In place of calculations or measurements, all entries below give a machine-learned model's estimate of what the named method would yield. Some random noise has been added.

For an interface between TiB and Si(110) containing Sb on a host lattice site (remark: an idealized interface), the interfacial segregation energy (energy at the preferred interface site, taking the semiconductor interior as zero) at the ML-estimated r2SCAN level of theory is -1.0 eV.
Our ML-estimated HSE06 estimate of the cumulative binding energy for a vacancy decorated with one Zn and two Sb on adjacent substitutional sites in silicon (remark: all defects neutral) is 5.4 eV.
The entry for LaAlO3(11-20) (rhombohedral perovskite structure) coated with Na(110), with 8.7e14 atoms/cm² of C at the boundary (remark: this method failed a lab check: a work of adhesion's change between two substrates) records the ML-estimated r2SCAN+rVV10 relaxed separation energy per unit area as 0.7 J/m².
Density functional theory with ML-estimated r2SCAN puts the best-site segregation energy (interface minus semiconductor interior) for the C_i defect at the plane of contact between Ti2Ga3 (relaxed from COD 1522704) and Ge(111) (remark: an idealized interface) at about -3.26 eV.
Note on Te on a host lattice site placed at the Re2P-on-Si(001) interface (remark: an idealized interface): bulk-to-interface segregation energy with ML-estimated r2SCAN is about -1.8 eV.
According to ML-estimated HSE06, the pair stabilization energy (energy saved by combining two neutral defects into a neutral complex) for one Pd atom in an interstitial position immediately neighbouring one Bi atom in place of a host O atom in wurtzite BeO equals about 5.46 eV.
For the best-site segregation energy (interface minus semiconductor interior) for an extra O atom between lattice sites placed at the Pt-on-Ge(001) interface (remark: an idealized interface), the ML-estimated r2SCAN value is about -0.4 eV.
The ML-estimated r2SCAN functional places the interface segregation energy (lowest-energy interface site minus semiconductor bulk site) for an extra Co atom between lattice sites in the interfacial region of YZn/Si(001) (remark: an idealized interface) at about -2.1 eV.
